Machine-learning estimates (not first-principles results)

When SrTbIr₄ (R-3m) is calculated with ML-r²SCAN (remark: 4f moments left out), the lowest energy among non-FM spin configurations, referenced to FM is 2 meV per magnetic atom.
We ran ML-HSE on K2CoO3 (Cmce) and found that its lowest energy among non-FM spin configurations, referenced to FM is -278 meV per magnetic atom.